crystal  symmetry  functional  highest infrared-active longitudinal optical mode frequency [cm⁻¹]
ZnSiSb2Pb3S10  Pmc21  ML-r²SCAN  572
monoclinic Ba$_2$N$_2$Te  C2/m  ML-r²SCAN  1283
rhombohedral Y$_4$Te$_3$Se$_3$  R$\bar{3}$  ML-PBEsol+U  234
orthorhombic Ga$_3$SiCN$_3$  Pmn2$_1$  ML-r2SCAN+rVV10 and r2SCAN  920
monoclinic Ba$_2$Nb$_2$O$_7$  C2/m  ML-r²SCAN  905
cubic Zn$_4$B$_6$Se$_{12}$S  I$\bar{4}$3m  ML-r²SCAN  651
tetragonal Tl$_2$HgTiTe$_4$  I$\bar{4}$2m  ML-r2SCAN and r2SCAN+rVV10  278
rhombohedral LiCa$_3$OsO$_6$  R$\bar{3}$c  ML-r2SCAN and HSE06  732
Zr12O23  P1  ML-r2SCAN and HSE06  771
orthorhombic CaSrMgAsP  Cmc2$_1$  ML-r2SCAN and r2SCAN+rVV10  361
PdTi2O6  Cmmm  ML-r²SCAN  795
hexagonal Ca$_4$OI$_6$  P6$_3$mc  ML-r2SCAN+rVV10 and r2SCAN  404
monoclinic CaAlGeN$_3$  P2$_1$  ML-r²SCAN  899
orthorhombic RbAs(HPO$_3$)$_2$  Cmc2$_1$  ML-r2SCAN+U and HSE06  2847
tetragonal NaSr$_3$Li$_2$P$_3$O$_{12}$  I4mm  ML-r2SCAN+U and HSE06  1173
cubic La$_3$CdSb$_3$S$_{10}$  Fd$\bar{3}$m  ML-r²SCAN  307